crystal, symmetry, method, predicted VBM–CBM gap [eV]
RbBa2I5, P21/c, ML-HSE06, 4.6